a-Zn0.75W0.25Ox
functional: ML-r2SCAN+rVV10
remark: a learned potential made the glass
density: 6.03 g/cm³

a-Ga–Ge–Te–Se (12 at.% Ga, 26 at.% Ge, 5 at.% Te and 57 at.% Se)
functional: ML-r2SCAN+rVV10
remark: a learned potential made the glass
density: 4.55 g/cm³

a-As–Te–Se–S (14 at.% As, 26 at.% Te, 38 at.% Se and 22 at.% S)
functional: ML-r2SCAN+rVV10
remark: a learned potential made the glass
density: 4.38 g/cm³

amorphous hafnium aluminum calcium oxynitride (Hf0.76Al0.17Ca0.07O0.738N0.738)
functional: ML-r2SCAN+rVV10
remark: a learned potential made the glass
density: 8.66 g/cm³

amorphous Zr65Sr20P15 oxynitride with 50% N
functional: ML-r2SCAN+rVV10
remark: a learned potential made the glass
density: 4.92 g/cm³

a-Hf0.62W0.38Ox
functional: ML-r2SCAN+rVV10
remark: a learned potential made the glass
density: 7.53 g/cm³

a-Si–Se–S (47 at.% Si, 6 at.% Se and 47 at.% S)
functional: ML-r2SCAN+rVV10
remark: a learned potential made the glass
density: 2.15 g/cm³

a-As–Sb–Te–Se (22 at.% As, 8 at.% Sb, 31 at.% Te and 39 at.% Se)
functional: ML-r2SCAN+rVV10
remark: a learned potential made the glass
density: 5.06 g/cm³

amorphous Sb36Se64
functional: ML-r2SCAN+rVV10
remark: a learned potential made the glass
density: 5.17 g/cm³

amorphous Zr65P32Ga3
functional: ML-r²SCAN
remark: a learned potential made the glass
density: 6.04 g/cm³

a-Zr0.66Hf0.28Mg0.06Ox
functional: ML-r2SCAN+rVV10
remark: a learned potential made the glass
density: 6.57 g/cm³

a-Zn0.36Sn0.34Ga0.3Ox
functional: ML-r2SCAN+rVV10
remark: a learned potential made the glass
density: 5.95 g/cm³